Estimates for ideal, clean interfaces

{"compound": "orthorhombic PtSi (100) covered by cubic PaN (111)", "method": "ML-estimated r2SCAN+rVV10", "separation work [J m⁻²]": 4.37}
{"compound": "TiO2 (112) [I41/amd] covered by trigonal BaMg2As2 (0001)", "method": "ML-estimated r2SCAN+rVV10", "separation work [J m⁻²]": 0.78}